Machine-learning estimates, not calculations

formula & symmetry & system & theory & remark & E(0/-1) − E_VBM [eV] \\
\hline
polar orthorhombic HfO2 & Pca21 & nickel at a hafnium site next to substitutional titanium on the hafnium sublattice & ML-HSE06 & shallow levels aren't counted & 1.63 \\